{"formula": "Zr2PtGa8", "sg": "P4/mmm", "xc": "ML-r²SCAN", "shear elastic modulus [GPa]": 39}
{"formula": "MgSc3Zn6PtAu6", "sg": "Cmc21", "xc": "ML-r²SCAN", "shear elastic modulus [GPa]": 31}
{"formula": "Dy2Fe2MnGe2Si", "sg": "P1", "xc": "ML-r²SCAN", "shear elastic modulus [GPa]": 60}
{"formula": "Sc12Ni6Te", "sg": "Im-3", "xc": "ML-r2SCAN+rVV10", "shear elastic modulus [GPa]": 33}